Machine-learning estimates for materials that may not exist (not calculations):

crystal & theory & remark & W_sep [J m⁻²] \\
\hline
Fm-3m Al(111) on Fm-3m LiBr(110) & ML-r2SCAN+rVV10 & this method failed a lab check & 0.28 \\
P63/mmc Cr2AlC(0001) on Pm-3m LaPb3(110), fit 2 & ML-r2SCAN+rVV10 & this method failed a lab check & 2.73 \\
Rh(100) (Fm-3m) with a ZrMo2(100) (Fd-3m) overlayer & ML-r2SCAN+rVV10 & this method failed a lab check & 5.68 \\
Ga2O3(01-12) (R-3c) with a LiRhO2(0001) (R-3m) overlayer & ML-r2SCAN+rVV10 & this method failed a lab check & 1.24 \\
AgGaSe2(110) (I-42d) with an Al(111) (Fm-3m) overlayer & ML-r2SCAN+rVV10 & this method failed a lab check & 0.80 \\
SiGe(110) (F-43m) with an YSb(100) (Fm-3m) overlayer & ML-r2SCAN+rVV10 & this method failed a lab check & 1.06 \\
Ga2O3(01-12) (R-3c) with a Gd2BiO2(101) (I4/mmm) overlayer & ML-r2SCAN+rVV10 & this method failed a lab check & 1.59 \\
PrMg2(111) (Fd-3m) with a RbNdS2(0001) (R-3m) overlayer & ML-r2SCAN+rVV10 & this method failed a lab check & 0.21 \\